According to ML-r2SCAN, the InPt/ZrO2 interface, interfacial oxygen 2 nm⁻² (remark: a learned potential made the glass) has a unrelaxed work of separation of 2.1 J/m².
At the ML-HSE06 with spin–orbit coupling level, an Al0.625Ga0.375As0.875Sb0.125/ZnSeTe (Te content 25%) heterostructure on InP(001) (remark: this method failed a lab check) shows an electron barrier from the first layer into the second of -0.2 eV.